triclinic TaTiP₆N₁₂ (P1̄); ML-r²SCAN+rVV10; effective mass of holes 10 m₀
monoclinic LaMnCoS₂O₂ (P2₁/c); ML-r2SCAN (remark: without LO-TO splitting); maximum zone-center phonon frequency (no LO-TO splitting) 548 cm⁻¹
CrPd6Te (P4/mmm); an ML model of the bands' velocities (r²SCAN, with PBEsol's spin-orbit correction); r2SCAN plasma frequency 2.9 eV
monoclinic EuMoO₄F (P2₁/c), (101) facet, from the bulk band edges; ML-r2SCAN; ionisation energy 7.8 eV
monoclinic Cs₂Rb₂Sb₅Te₃H₃O₂₁ (C2/m), (131) facet, from the bulk band edges; ML-HSE06; ionisation energy 6.2 eV
rhombohedral Ca₃MgSb₂O₉ (R3̄m), (101̄4) facet, from the bulk band edges; ML-r2SCAN; ionisation energy 6.1 eV
film of zirconium diselenide (0001) on PrHg(110), fit 3; ML-r²SCAN+rVV10 (remark: this method failed a lab check); W_sep 1.4 J m⁻²
cubic ordered GaSb₀.₂₅As₀.₇₅ (P4̄3m); ML-r²SCAN+rVV10; Tr(κL)/3 of the isotopically pure material at 300 K (BTE, r2SCAN functional) 31 W/m·K